Na (110)/corundum-structured In2O3 (01−12); ML-r²SCAN+rVV10 with HSE06 band edges; ΦBn: -0.60 eV
TiN (001)/BaO (110); ML-r²SCAN+rVV10 with HSE06 band edges; ΦBn: -0.05 eV
Ni(111) on LaInO3(010) (orthorhombic perovskite structure); ML-r²SCAN+rVV10 with HSE06 band edges; ΦBn: 1.99 eV
CuPd (110)/Y2O3 (110); ML-r²SCAN+rVV10 with HSE06 band edges; ΦBn: 2.82 eV
Ti(0001) on TiO2-ended SrTiO3(001) (cubic perovskite structure); ML-r²SCAN+rVV10 with HSE06 band edges; ΦBn: -0.01 eV
Co(0001) on YAlO3(001) (orthorhombic perovskite structure); ML-r²SCAN+rVV10 with HSE06 band edges; ΦBn: 3.40 eV
Zn (0001)/MgO (110); ML-r²SCAN+rVV10 with HSE06 band edges; ΦBn: 2.81 eV
Pb (001)/SrF2 (110); ML-r²SCAN+rVV10 with HSE06 band edges; ΦBn: 4.14 eV